ML-r2SCAN gives the (001) surface of Ag₈CrIn₇S₈Se₈ (C2) a surface energy of 0.41 J/m².
ML-r2SCAN gives the (01-11) surface of Th2C (P-3m1) a surface energy of 0.96 J/m².
ML-r2SCAN predicts that the (210) surface of CuHg₂InS₄ (Pmn2₁) has a surface energy of 0.32 J/m².
ML-r2SCAN predicts that the (021) surface of Nb₂Si₆Ti (C222) has a surface energy of 2.03 J/m².
ML-r2SCAN gives the (100) surface of Au₄HfMn₂Pt₅Sn₄ (P2₁/m) a surface energy of 0.90 J/m².
ML-r2SCAN+D4 predicts that the (20-21) surface of TlNb2S6 (P-31m) has a surface energy of 0.21 J/m².
ML-r2SCAN+rVV10 gives the (015) surface of In₄Mg₃Pd₄ (Immm) a surface energy of 1.13 J/m².
ML-r2SCAN gives the (111̄) surface of InVO₄ (indium vanadate) (P2₁/c) a surface energy of 0.63 J/m².
ML-r2SCAN predicts that the (001) surface of CuGe₂Ni₂ (Pmma) has a surface energy of 1.44 J/m².
ML-r2SCAN gives the (213̄1) surface of CrMo₂W₆ (R3) a surface energy of 3.54 J/m².
ML-r2SCAN predicts that the (102) surface of HgGa2Te4 (I-4) has a surface energy of 0.34 J/m².
ML-r2SCAN gives the (010) surface of Rb2InAsTe (Pbcm) a surface energy of 0.16 J/m².
ML-r2SCAN+U+rVV10 predicts that the (010) surface of CuWO₄ (copper tungstate) (Pnma) has a surface energy of 0.62 J/m².
ML-r2SCAN predicts that the (101̄0) surface of Ba₆N₃NiSr₃Zn₂ (P3̄m1) has a surface energy of 0.34 J/m².
ML-r2SCAN gives the (110) surface of AlN₃W (C2/c) a surface energy of 1.23 J/m².
ML-r2SCAN gives the (014) surface of ordered TiGe₀.₇₅Si₀.₂₅ (P2₁/m) a surface energy of 1.39 J/m².